Surrogate-model predictions

Compound  Symmetry  Case  Method  Remark  Result
4H-carborundum  -  Zn(C)–Zn(C) complex  surrogate HSE  shallow levels aren't counted  ε(4−/3−) − E_v 3.12 eV
sapphire (aluminium oxide)  -  Mo(Al)–Si(Al) complex  ML-estimated HSE  -  pairing energy for (Mo(Al)–Si(Al))^2+ formed from Mo(Al)^+ + Si(Al)^+ (positive = bound) -0.31 eV
monoclinic hafnium dioxide  #14  Mo(Hf)–W(Hf) complex  ML-predicted HSE  -  pairing energy for (Mo(Hf)–W(Hf))^4- formed from Mo(Hf)^- + W(Hf)^3- (positive = bound) -0.19 eV